Rough figures, taken from calculations and perturbed at random.

The entry for Cmc21 BaZnF4(110) on C2/c Nb2O5(100) records the approximate r2SCAN+rVV10 with HSE06 band edges CBO (film − the substrate) as about 2.4 eV.
Next is the Ge-on-Al or Ge-on-Ga substitutional defect at the interface of Al0.25Ga0.75As on (001) GaAs (impurity sheet density 1.56×10¹⁴ cm⁻²), where approximate r²SCAN puts the E_seg (relative to bulk Al0.25Ga0.75As) at about 0.00 eV.
Density functional theory with approximate r2SCAN+rVV10 with HSE06 band edges puts the VBO (film − the substrate) for the In2Se3(10-10)/MgMoO4(010) interface at 2.35 eV.
The value we adopt for the approximate r2SCAN+rVV10 with HSE06 band edges VBO (bottom layer − the top layer) of the PtSe2/In2Se3-tet vdW heterojunction (remark: this method failed a lab check: barrier for holes) is about 0.48 eV.
For Zn0.9375Mg0.0625O/Zn0.625Mg0.375O on ZnO(0001) (remark: this method failed a lab check: barrier for holes), the VBO (first layer − the second layer) expected from approximate HSE06 with spin–orbit coupling is about 0.32 eV.
In approximate PBE0, the E(2−/−) - E_VBM associated with C on N's site next to a vacancy of B in BN (F-43m) (remark: C_N–v_B can rearrange into a lower defect) is 3.09 eV.
